Machine-learning estimates, not calculations

| Crystal | Method | Remark | Work of separation [J/m^2] |
|---|---|---|---|
| Mg2SiO4(100) with a ZnSb2O6(100) overlayer | ML-predicted r2SCAN+rVV10 | - | 1.75 |
| P63/mmc GaS(0001) on R-3m Bi2Se3(0001) | ML-predicted r2SCAN+rVV10 | - | 0.21 |
| AlSb(100) with a SrS(100) overlayer | ML-predicted r2SCAN+rVV10 | - | 0.8 |
| Cu2CdGeTe4(110) with an Au(100) overlayer | ML-predicted r2SCAN+rVV10 | this method failed a lab check: work of separation | 1.4 |
| I4/mmm In(101) on C2/c Ta2O5(100) | ML-predicted r2SCAN+rVV10 | this method failed a lab check: work of separation | 0.56 |
| Ba2TiO4(010) with a FeB(001) overlayer | ML-predicted r2SCAN+rVV10 | this method failed a lab check: work of separation | 0.73 |
| P4/mmm PdHg(101) on Pm-3n Mo3Ga(110) | ML-predicted r2SCAN+rVV10 | - | 3.11 |
| RbAu(100) with an In4Se3(010) overlayer | ML-predicted r2SCAN+rVV10 | - | 0.46 |
| TaAs2(20-1) with a monoclinic MoO2(010) overlayer | ML-predicted r2SCAN+rVV10 | - | 0.84 |
| TaNi2(001) with a Ni3B(010) overlayer | ML-predicted r2SCAN+rVV10 | - | 4.83 |
| P6222 NbGe2(0001) on P-3m1 SiTe2(10-10) | ML-predicted r2SCAN+rVV10 | - | 1.45 |
| Lu(0001) with a Ti6O(0001) overlayer | ML-predicted r2SCAN+rVV10 | - | 3.37 |